Estimates only: a machine-learned model predicted what each named method would give, and no value below is a calculation or measurement. Some random noise has been added.

For the first-neighbour pair formed by one Bi atom in place of a host Be atom and Fe at an interstitial site in wurtzite BeO, the ML-estimated HSE06 pairing energy (isolated neutral defects minus neutral pair, positive if bound) is -0.5 eV.
Result for a complex of a single Sc interstitial and O occupying one Se site at nearest-neighbour separation in zinc-blende ZnSe (remark: all defects neutral), ML-estimated HSE06 level, defect-pair binding energy: 0.6 eV.
In the ML-estimated HSE06 description of the first-neighbour pair formed by Zr substituting for Mo and a single Fe interstitial in bulk 2H-MoS2 (remark: all defects neutral), the pairwise binding energy is 1.5 eV.
Based on ML-estimated HSE06, the neutral binding energy (referenced to the two isolated neutral defects, positive if pairing is favoured) for an interstitial C atom and interstitial Li in adjacent positions in the GaN (P63mc) lattice is estimated at 2.2 eV.
Using ML-estimated HSE06, we find that the pairwise binding energy for interstitial Ru and substitutional P on the Ge site side by side in quartz-type GeO2 (remark: all defects neutral) is 0.6 eV.
